These calculated values have been blurred a little, so none is exact.

For In_Si at the a-Ti<sub>0.50</sub>(Si,Ge)0.50/Si<sub>0.5</sub>Ge<sub>0.5</sub> contact (sample 3, plane 3, site 1, neighbours: 2 Ge, 2 Si), the segregation energy from the bulk expected from approximate r2SCAN (VASP, relaxed) is -0.5 eV.
As for the In<sub>0.9375</sub>Ga<sub>0.0625</sub>As/In<sub>0.3125</sub>Al<sub>0.25</sub>Ga<sub>0.4375</sub>As<sub>0.3125</sub>Sb<sub>0.6875</sub> interface, pseudomorphic on In<sub>0.9375</sub>Al<sub>0.0625</sub>As(001), the hole barrier from the first layer into the second with approximate HSE06+SOC comes out at about -0.48 eV.
In the approximate r2SCAN meta-GGA description of Br<sub>i</sub> migration in ordered ferroelectric HfZrO<sub>4</sub> (q=+1), the upper bound on the migration barrier (within the (0 1 0) plane) is about 2.31 eV.
The approximate HSE06 hybrid DFT functional places the transition level below conduction band (+4/+3) for N on O's site next to N on O's site in rhombohedral LaAlO3 (R-3c) at 4.36 eV.
Going by approximate r2SCAN+rVV10, the work of separation for a Ti(0001)/ZnF<sub>2</sub>(100) (rutile type) stack (remark: the interface didn't stay intact; this method failed its lab check) should be 3.20 J/m².
